These notes report only estimates from a machine-learned model of what the named methods would give, not calculations or measurements. Some random noise has been added.

Note on substitutional nitrogen on the germanium site next to an aluminum interstitial in zincblende Si₀.₅Ge₀.₅ (alloy in an ordered configuration): association energy for neutral defects (> 0 is attractive) with estimated hybrid DFT (HSE06) is 3.61 eV.
Density functional theory with estimated hybrid DFT (HSE06) puts the Eb for neutral pair from neutral constituents (> 0 is attractive) for a complex of substitutional Mn and an Al interstitial in diamond-cubic Ge (Fd3̄m) at about 2.3 eV.
When an extra palladium atom between lattice sites at the LaNi3/Si(111) interface (remark: an idealized interface) is treated with estimated DFT (r2SCAN), the dopant segregation energy is -1.5 eV.
This section concerns a defect pair of a vanadium-for-Ge substitution and a Re-for-Ge substitution in zinc blende SiGe (F4̄3m, #216, ordered alloy phase), whose E_bind for neutral pair from neutral constituents (isolated defects minus complex) in estimated hybrid DFT (HSE06) is 1.6 eV.
